# Surrogate-model predictions (not first-principles results)

Task: estimate the ML-r2SCAN result for orthorhombic KCo3O6 (Cmcm).
Answer: elastic modulus (E) 89 GPa

Task: estimate the ML-r2SCAN result for orthorhombic Mg2Si5O12 (Ima2).
Answer: elastic modulus (E) 90 GPa